crystal	space group	functional	colour CIELAB (L*)
La2Cu4PdGe3	No. 115	ML-r2SCAN meta-GGA	76.5
TiFe4Ni	No. 2	ML-r2SCAN meta-GGA	79.6
SrMgAgAl	No. 160	ML-r2SCAN meta-GGA	78.1
Ba4La2Bi3O2	No. 139	ML-r²SCAN+rVV10	65.2
Ru2AuSn4	No. 166	ML-r2SCAN meta-GGA	74.8
Zr12AuSn3	No. 123	ML-r2SCAN meta-GGA	79.2
CrNi9AgSn8Au5	R3	ML-r2SCAN meta-GGA	80.0
FeCo2Be	No. 26	ML-r2SCAN meta-GGA	81.1
Zn2CuIn	No. 119	ML-r2SCAN meta-GGA	91.2
Y6V9CrAg2Sn6Pt4	No. 189	ML-r2SCAN meta-GGA	75.5
VHg2	No. 140	ML-r2SCAN meta-GGA	79.4
La2Ru4TiGe3	P-4m2	ML-r2SCAN meta-GGA	76.2